Predictions of a model fitted to DFT for known or invented materials (not simulated directly):

ML-r²SCAN run on Hf4Te in P-42_1c finished: formation energy per atom including spin-orbit coupling = -0.23 eV atom⁻¹
ML-r²SCAN run on ZrTiNiRh in F-43m finished: formation energy per atom including spin-orbit coupling = -0.52 eV atom⁻¹
ML-r²SCAN run on BaO31Si10Ti5 in P1 finished: formation energy per atom including spin-orbit coupling = -3.16 eV atom⁻¹
ML-r²SCAN run on Ag4Au2Sr in Cmmm finished: formation energy per atom including spin-orbit coupling = -0.25 eV atom⁻¹